Values estimated by a neural network.

We ran ML-r2SCAN+rVV10 on non-crystalline Te0.78Sb0.11Ge0.11 (remark: a learned potential made the glass) and found that its volumetric mass density is 5.7 g/cm3.
We ran ML-HSE06 with spin–orbit coupling on the Al0.875Ga0.125Sb–Al0.375Ga0.625Sb heterointerface on a (110) Hg0.4375Mg0.5625Se substrate (remark: this method failed a lab check) and found that its band offset CBM(Al0.375Ga0.625Sb) − CBM(Al0.875Ga0.125Sb) is 0.0 eV.
When non-crystalline In0.64Sn0.23Al0.13O1.61 is calculated with ML-r2SCAN+rVV10 (remark: a learned potential made the glass), the volumetric mass density is 6.4 g/cm3.
We ran ML-r2SCAN+rVV10 on non-crystalline Si0.61Sr0.17Ca0.14Al0.08O1.65 (remark: a learned potential made the glass) and found that its Young's modulus (Y) is 68 GPa.
We ran ML-DD-RSH-CAM on a C substitutional on As (C_As) in Be2CaAs2 (space group No. 2) (remark: further charges may be stable) and found that its donor level (0/1+) above Ev is 0.0 eV.
When NbAg3La2Ca3H18 (space group No. 6) is calculated with ML-r2SCAN meta-GGA, the modulus of elasticity in shear is 32 GPa.
When Co3Cu3Re6Si5 (space group I-4m2) is calculated with ML-r2SCAN meta-GGA, the incompressibility is 256 GPa.
We ran ML-r2SCAN+rVV10 on Bi2Se2IBr (space group No. 29) and found that its hole effective mass is 1.3 mₑ.
We ran ML-r2SCAN+rVV10 on bilayer Nb2GaS2 in the 1T phase (remark: this method failed a lab check) and found that its energy per unit area required to separate the layers is 0.42 J/m2.
We ran ML-r2SCAN with HSE06 band edges on Pd2Ge on H-terminated diamond(110) (remark: this method failed a lab check) and found that its Schottky barrier height for electrons is 4.9 eV.
When non-crystalline S0.53Te0.38Ge0.09 is calculated with ML-r2SCAN+rVV10 (remark: a learned potential made the glass), the E_form is 0.0 eV/atom.
When the P31c Ge3N4 (10-10)/P-43m Cu3TaSe4 (110) heterojunction is calculated with ML-r2SCAN+rVV10 with HSE06 band edges, the band offset VBM(Ge3N4) − VBM(Cu3TaSe4) is -0.7 eV.
When non-crystalline Se0.36Sb0.27Te0.25Ge0.12 is calculated with ML-r2SCAN+rVV10 (remark: a learned potential made the glass), the E_form is -0.1 eV/atom.
When the (110) surface of GaTe (space group Pnnm) is calculated with ML-r2SCAN meta-GGA, the surface energy is 0.3 J/m2.
When CaSi2S5 (space group No. 12) is calculated with ML-r2SCAN meta-GGA, the ion-clamped dielectric constant (r²SCAN) is 4.3.
We ran ML-r2SCAN with hybrid band edges on Sr0.6Zr0.4O1.02N0.25/monolayer WSe2 (remark: a learned potential made the glass; this method failed a lab check) and found that its conduction band offset (barrier for electrons) is 2.5 eV.